{"compound": "Cs4Na2LiBiSb4", "space_group": "P2_1/m", "system": "300 K", "method": "ML-r2SCAN+rVV10", "isotopically pure lattice thermal conductivity [W/(m K)]": 0.47}
{"compound": "MgGa2SiP4", "space_group": "P-4m2", "system": "temperature: 300", "method": "ML-r2SCAN+rVV10", "mean lattice thermal conductivity with one isotope of each element at 300 K by the Boltzmann equation in r2SCAN [W/(m K)]": 37}
{"compound": "BaSb2Se4", "space_group": "Cc", "system": "temperature: 300", "method": "ML-DFT-r2SCAN", "mean lattice thermal conductivity with one isotope of each element at 300 K by the Boltzmann equation in r2SCAN [W/(m K)]": 0.43}
{"compound": "KNaGeSi3As6", "space_group": "C2/c", "system": "temperature: 300", "method": "ML-DFT-r2SCAN", "mean lattice thermal conductivity with one isotope of each element at 300 K by the Boltzmann equation in r2SCAN [W/(m K)]": 0.67}
{"compound": "monazite-type NdVO4", "system": "300 K", "method": "ML-DFT-r2SCAN", "isotopically pure lattice thermal conductivity [W/(m K)]": 2.46}
{"compound": "C28H30O2S2", "space_group": "P-1", "system": "300 K", "method": "ML-r2SCAN+U", "isotopically pure lattice thermal conductivity [W/(m K)]": 1.64}
{"compound": "TlZn2InAg2Te6", "space_group": "P2_1", "method": "ML-DFT-r2SCAN", "mean lattice thermal conductivity with one isotope of each element at 300 K by the Boltzmann equation in r2SCAN [W/(m K)]": 1.13}
{"compound": "Na8Li8TiPbO12", "space_group": "P6_3cm", "method": "ML-DFT-r2SCAN", "mean lattice thermal conductivity with one isotope of each element at 300 K by the Boltzmann equation in r2SCAN [W/(m K)]": 2.66}
{"compound": "As2Te3", "space_group": "R3m", "system": "300 K", "method": "ML-r2SCAN+rVV10", "isotopically pure lattice thermal conductivity [W/(m K)]": 1.33}
{"compound": "Sr2Mg2OF6", "space_group": "Fd-3m", "system": "300 K", "method": "ML-DFT-r2SCAN", "isotopically pure lattice thermal conductivity [W/(m K)]": 2.75}
{"compound": "BaP", "space_group": "Pbca", "method": "ML-DFT-r2SCAN", "mean lattice thermal conductivity with one isotope of each element at 300 K by the Boltzmann equation in r2SCAN [W/(m K)]": 1.92}
{"compound": "BaCuScTe2Se", "space_group": "Cmcm", "system": "300 K", "method": "ML-r2SCAN+rVV10", "isotopically pure lattice thermal conductivity [W/(m K)]": 2.39}
{"compound": "GaPSe2S2", "space_group": "P2_1/c", "system": "temperature: 300", "method": "ML-r2SCAN+rVV10", "mean lattice thermal conductivity with one isotope of each element at 300 K by the Boltzmann equation in r2SCAN [W/(m K)]": 2.20}
{"compound": "Mn(SO4)2", "space_group": "C2/m", "system": "at 300 K", "method": "ML-r2SCAN+U+rVV10", "isotopically pure lattice thermal conductivity [W/(m K)]": 3.9}
{"compound": "AgFe2S3", "space_group": "Cmce", "method": "ML-DFT-r2SCAN", "mean lattice thermal conductivity with one isotope of each element at 300 K by the Boltzmann equation in r2SCAN [W/(m K)]": 1.32}
{"compound": "K5SnAs3", "space_group": "P2_1/c", "method": "ML-DFT-r2SCAN", "mean lattice thermal conductivity with one isotope of each element at 300 K by the Boltzmann equation in r2SCAN [W/(m K)]": 0.45}
{"compound": "ordered Ca2Ge0.5Si0.5", "space_group": "R-3m", "system": "300 K", "method": "ML-DFT-r2SCAN", "isotopically pure lattice thermal conductivity [W/(m K)]": 5.3}
{"compound": "Be7ZnHg24S32", "space_group": "P1", "method": "ML-DFT-r2SCAN", "mean lattice thermal conductivity with one isotope of each element at 300 K by the Boltzmann equation in r2SCAN [W/(m K)]": 0.45}
{"compound": "GeLaSe4", "space_group": "C2/m", "method": "ML-r2SCAN+rVV10", "mean lattice thermal conductivity with one isotope of each element at 300 K by the Boltzmann equation in r2SCAN [W/(m K)]": 1.28}
{"compound": "Zn5Ga2S8", "space_group": "Pnna", "system": "300 K", "method": "ML-DFT-r2SCAN", "isotopically pure lattice thermal conductivity [W/(m K)]": 9.3}
{"compound": "Zn2Ti3O8", "space_group": "C2/m", "method": "ML-DFT-r2SCAN", "mean lattice thermal conductivity with one isotope of each element at 300 K by the Boltzmann equation in r2SCAN [W/(m K)]": 3.9}
{"compound": "Tl2TaSCl5", "space_group": "I4mm", "system": "temperature: 300", "method": "ML-r2SCAN+rVV10", "mean lattice thermal conductivity with one isotope of each element at 300 K by the Boltzmann equation in r2SCAN [W/(m K)]": 0.46}
{"compound": "Bi2PbSe4", "space_group": "R3m", "system": "at 300 K", "method": "ML-r2SCAN+rVV10", "isotopically pure lattice thermal conductivity [W/(m K)]": 1.35}
{"compound": "Ni2CrSnO6", "space_group": "R3", "system": "at 300 K", "method": "ML-r2SCAN+U", "isotopically pure lattice thermal conductivity [W/(m K)]": 13.0}
{"compound": "Cs3P7", "space_group": "R-3m", "method": "ML-DFT-r2SCAN", "mean lattice thermal conductivity with one isotope of each element at 300 K by the Boltzmann equation in r2SCAN [W/(m K)]": 0.316}
{"compound": "MgMnGe3O8", "space_group": "P6_3mc", "system": "300 K", "method": "ML-r2SCAN+U", "isotopically pure lattice thermal conductivity [W/(m K)]": 10.8}
{"compound": "lacunar spinel GaMo4Se8", "system": "300 K", "method": "ML-r2SCAN+rVV10", "isotopically pure lattice thermal conductivity [W/(m K)]": 8.8}
{"compound": "TiSiTe4", "space_group": "Cmc2_1", "method": "ML-r2SCAN+rVV10", "mean lattice thermal conductivity with one isotope of each element at 300 K by the Boltzmann equation in r2SCAN [W/(m K)]": 4.3}
{"compound": "PdBr2", "space_group": "C2/c", "system": "300 K", "method": "ML-r2SCAN+rVV10", "isotopically pure lattice thermal conductivity [W/(m K)]": 1.50}
{"compound": "Ca5Cu4S7", "space_group": "P-3m1", "system": "300 K", "method": "ML-r2SCAN+rVV10", "isotopically pure lattice thermal conductivity [W/(m K)]": 2.58}
{"compound": "RbMg(HSeO3)2Br", "space_group": "P2/c", "system": "300 K", "method": "ML-DFT-r2SCAN", "isotopically pure lattice thermal conductivity [W/(m K)]": 1.20}
{"compound": "Sr2GeSe4", "space_group": "P2_1/c", "system": "temperature: 300", "method": "ML-DFT-r2SCAN", "mean lattice thermal conductivity with one isotope of each element at 300 K by the Boltzmann equation in r2SCAN [W/(m K)]": 0.55}